# Output of a DFT surrogate for materials that may not exist (not first-principles results)

junction between BaTiO3 and Sr0.5Ca0.5ZrO3, (001) orientation, at the in-plane lattice constant of Ba0.5Ca0.5HfO3 by an ML model of a dielectric-dependent hybrid+SOC (remark: this method failed a lab check) => barrier height for electrons going from BaTiO3 to Sr0.5Ca0.5ZrO3 2.03 eV